Learned estimates of DFT results for known or invented materials (not calculations).

ML-DFT (r2SCAN) run on RhSc electrode on a-Al2O3, interfacial oxygen 2 nm⁻² (remark: a learned potential made the glass; this method failed a lab check) finished: effective work function of the metal on the dielectric = 3.82 eV
ML-DFT (r2SCAN) run on yttrium bismuth oxide YBi3O6 (R-3), (14-50) facet finished: ionization potential (IP) = 4.64 eV